{"compound": "K8SeSO10", "space_group": "#9", "method": "ML-r²SCAN+rVV10", "shear modulus G [GPa]": 14.1}